Task: estimate the ML-r2SCAN, quasi-harmonic to first order result for Pm2HfCu8Hg2 [P-42m, no. 111].
Answer: mean linear thermal expansion at 300 K by r2SCAN 15 10⁻⁶/K

Task: estimate the ML-r2SCAN, quasi-harmonic to first order result for AlTi2N3 [P-3m1, no. 164].
Answer: mean linear thermal expansion at 300 K by r2SCAN 8 10⁻⁶/K

Q: What does ML-r2SCAN, quasi-harmonic to first order give for FeCo7 [Fm-3m, no. 225]?
A: The mean linear thermal expansion at 300 K by r2SCAN is 10 10⁻⁶/K.

Q: What does ML-r2SCAN, quasi-harmonic to first order give for LiIr3 [Imm2, no. 44]?
A: The mean linear thermal expansion at 300 K by r2SCAN is 8 10⁻⁶/K.

Task: estimate the ML-r2SCAN result for Ni7GeO12 [C2, no. 5].
Answer: mean linear thermal expansion at 300 K 7 ppm/K

Task: estimate the ML-r2SCAN, quasi-harmonic to first order result for ZrCo3Si2 [Fmm2, no. 42].
Answer: mean linear thermal expansion at 300 K by r2SCAN 8 10⁻⁶/K

Q: What does ML-r2SCAN, quasi-harmonic to first order give for MnTa3O6 [C2/m]?
A: The mean linear thermal expansion at 300 K by r2SCAN is 6 10⁻⁶/K.

Task: estimate the ML-r2SCAN, quasi-harmonic to first order result for VTaCo6 [P-6m2].
Answer: mean linear thermal expansion at 300 K by r2SCAN 10 10⁻⁶/K